Compound; Method; Remark; Change in threshold voltage [V]
amorphous SiO2–HfO2 dielectric stack incorporating a layer of Mo–Sm–O with cation fractions of 75% Mo and 25% Sm; ML-DFT-r2SCAN; "a learned potential made the glass; this method failed a lab check; the HfO2 is largely crystalline"; -0.301
amorphous SiO2–HfO2 dielectric stack incorporating a layer of Li–Sc–O with cation fractions of 50% Li and 50% Sc; ML-DFT-r2SCAN; "a learned potential made the glass; this method failed a lab check; the HfO2 is largely crystalline"; -0.590